These calculated values have been blurred a little, so none is exact

hafnon, HfSiO4, La on Hf's site next to interstitial H; approximate HSE06; binding energy for E_F pinned at mid-gap 0.67 eV
hexagonal La2O3, Co in interstitial configuration with charge 0, unpaired electrons: 1; approximate HSE06; energy barrier for diffusion (excluding formation) (within the (0 0 1) plane) 0.48 eV
alpha-Al2O3 in R-3c, N_O-Y_Al complex; approximate HSE06 (remark: N_O–Y_Al(+4) may not be converged; the host may rearrange around N_O–Y_Al(+4)); binding energy associated with N_O(+3) + Y_Al(+1) → N_O–Y_Al(+4) 0.52 eV
germanium, Si_Ge-H_i pair; approximate HSE06; binding energy of the +1 complex 0 eV
wurtzite AlN, Zr_Al substitution beside Sc at an Al site; approximate HSE06; binding energy of the pair in charge state +1 0.1 eV
silicon, Pd at a site normally held by Si paired with a single H interstitial at nearest-neighbour distance; approximate HSE06; thermodynamic charge transition level (+1/0) from the valence band 0.55 eV
baddeleyite (ZrO2), first-neighbour pair formed by F at an interstitial site and Ti occupying one Zr site; approximate HSE06 (remark: Ti_Zr–F_i can rearrange into a lower defect; F_i can rearrange into a lower defect); binding energy when E_F lies at mid-gap 0.46 eV
4H-SiC, nearest-neighbour pair of P substituting for C and an extra H atom between lattice sites; approximate HSE06; location of ε(+2/0) above the valence band edge 1.42 eV
alpha-GaN, substitutional Be on the Ga sublattice paired with a Sn_Ga substitution; approximate HSE06; binding energy (positive if they attract) (Fermi level at the valence band's top) 0.58 eV
cubic diamond (C), one Be atom in place of a host C atom as a nearest neighbour of N occupying one C site; approximate HSE06; binding energy for all-neutral constituents 5.54 eV
baddeleyite-type HfO2, aluminum at a hafnium site next to a fluorine interstitial; approximate HSE06 (remark: Al_Hf–F_i(0) can rearrange into a lower defect; Al_Hf–F_i can rearrange into a lower defect; the host may rearrange around F_i(0); F_i can rearrange into a lower defect); neutral binding energy 2 eV
crystalline InGaZnO4, with Ga and Zn ordered in rows, Al on Ga's site next to interstitial O; approximate HSE06; transition level below conduction band (+1/0) 2.35 eV
rock-salt MgO, S_O–V_O pair in the 0 charge state; approximate r2SCAN; rate-limiting migration barrier (in all three dimensions) 5.22 eV
zinc-blende GaAs in F-43m, Cu atom occupying a Ga site beside Be in place of one Ga atom; approximate HSE06; -1/-2 transition level relative to the CBM (downward) 0.95 eV
GaSb, +1 state of K in interstitial configuration, zinc-blende; approximate r2SCAN; activation energy for migration (in all three dimensions) 1.08 eV
Y2O3, F substituting O and migrating via a O vacancy in charge state +1, bixbyite; approximate HSE06; migration energy (in all three dimensions) 1.86 eV
wurtzite ZnO, Al on the Zn sublattice and the Cl-on-O substitution on neighbouring sites; approximate HSE06; complex binding energy for total charge +2 -1.18 eV
monoclinic Ga2O3, one Li atom in place of a host Ga atom as a nearest neighbour of Be substituting for Ga; approximate HSE06; charge transition level (0/-1) below the conduction band minimum 2.74 eV
zircon (ZrSiO4), complex of a N_O substitution and substitutional N on the O sublattice; approximate HSE06; charge-neutral pair binding energy 1.55 eV
α-quartz SiO2, one Sn atom in place of a host Si atom with interstitial Li as its nearest neighbour; approximate HSE06 (remark: the host may rearrange around Sn_Si–Li_i(-1); the host may rearrange around Li_i(-1)); binding energy (positive if they attract) (Sn_Si(0) + Li_i(-1) → Sn_Si–Li_i(-1)) 3.6 eV
WS2, Zn in interstitial configuration in the +2 charge state, bulk 2H; approximate HSE06; migration barrier (within the (0 0 1) plane) 0.39 eV
cubic InP in F-43m, P_In-Si_In complex; approximate HSE06; charge-neutral pair binding energy 0.46 eV
rutile SnO2, F_O substitution next to Sb replacing a Sn atom; approximate HSE06; binding energy for E_F pinned at the conduction band's bottom -0.72 eV
zinc-blende SiGe in F-43m, first-neighbour pair formed by Sn at a site normally held by Ge and a vacant Ge site, an ordered alloy; approximate HSE06 (remark: Sn_Ge–v_Ge(-2) can rearrange into a lower defect; Sn_Ge(0) can rearrange into a lower defect; v_Ge(-2) can rearrange into a lower defect); stabilization energy of the pair in Sn_Ge(0) + v_Ge(-2) → Sn_Ge–v_Ge(-2) -0.07 eV